Estimates, from a fitted model

# ML-estimated forbidden gap [electronvolts]; ML-estimated enthalpy of formation [eV/atom]; ML-estimated Debye temperature θ_D [K]
Al0.114Hf0.006Ga0.38In0.5P: 2.03 -0.45 356
Sn3BeH21Br9O13: 3.90 -1.12 218
Bi3Y2Cs3S9: 1.62 -1.30 202
ZnS0.89O0.11: 3.18 -1.09 341
Tl2SnAs2S0.3Se5.7: 1.18 -0.30 149
SnEuLi2Se4: 1.99 -1.33 208
GaBiSeS6: 1.66 -0.36 206
Na3.4Ag0.6MgGe2Se6 (C2, monoclinic): 2.27 -0.90 210
CuInNd3Se7: 1.73 -1.56 224
Cl26Cs10Ir3Mg2: 1.51 -1.75 144
RbSbP2S6: 2.85 -0.59 196
Mg3Ho2Te3As8: 0.86 -0.79 247
Mn4Sb2C15Br15: 2.70 -0.03 141
Cs2Cr4Co4O11: 2.23 -1.88 347
ZnCu1.95Si0.037Ge0.333Sb0.64Se4: 1.20 -0.41 239
Mn3P4O14: 4.04 -2.42 501